Formula	Space group	Method	Widest phonon gap [cm-1]
NiO3	Aea2	ML-r2SCAN meta-GGA	357
AlScSe3	P2_1/m, #11	ML-r2SCAN+rVV10	29
SrCu2S2	I41/amd	ML-r2SCAN meta-GGA	96
ordered MnSe4.5S13.5	R-3, #148	ML-r2SCAN meta-GGA	55
AgO8ScSe2	C2/m, #12	ML-r2SCAN meta-GGA	263
GaLiN2Zn	P6_3mc, #186	ML-r2SCAN meta-GGA	38
B16CrSc7	P6/mmm, #191	ML-r2SCAN meta-GGA	33
Ag3BiMg2O6	C2/m, #12	ML-r2SCAN meta-GGA	12